README: all listed values are machine-learned estimates of what the stated method would give and should not be cited as calculations or measurements. Some random noise has been added.

Within the surrogate r2SCAN approximation, the work of adhesion (energy per area to part the interface into relaxed surfaces, leaving the impurity where the energy is lower) for the Au(001)/Y$_2$SiO$_5$(-111) junction incorporating 0.27 ML of C (remark: not checked against measurements) takes the value 0.0 J m-2.
This section concerns the Ni(111)/Bi$_2$O$_3$(-101) interface with 9.9 atoms/nm² of O (remark: not checked against measurements), whose work of separation (relaxed separated slabs minus the joined interface, per unit area, with the impurity on its preferred side) in surrogate r2SCAN is about 0.4 J m-2.
The relaxed work of separation that surrogate r2SCAN assigns to the Nb(110)/La$_2$O$_3$(0001) interface with Mn at a coverage of 1/4 ML (remark: not checked against measurements) is about 1.6 J m-2.
Property: relaxed separation energy per unit area; system: an interface holding 3.9 N atoms per square nanometre between Ag(111) and N-terminated Ta$_2$N(11-21) (remark: this method has passed no lab check, and failed one on pairs that react); surrogate r²SCAN+rVV10 value: 1.1 J m-2.
The surrogate r2SCAN prediction for the interfacial work of separation (both surfaces relaxed, impurity retained by the one that binds it more strongly) of the NiAl(110)/HfSi$_2$(101) junction incorporating 9.4 Mn atoms per square nanometre (remark: not checked against measurements) is about 3.4 J m-2.
Surrogate r²SCAN+rVV10 puts the work of separation for a film of Nb(110) on NaCl(110) with a sheet density of 8.4e14 N atoms per cm² at the interface (remark: this method failed a lab check: a work of adhesion's change between two substrates) at 0.9 J m-2.
The table lists the surrogate r2SCAN impurity-modified work of separation for the Ir(111)/Ru-terminated RuSi(111) junction incorporating a sheet density of 1.1e15 Al atoms per cm² (remark: not checked against measurements) as 3.9 J m-2.
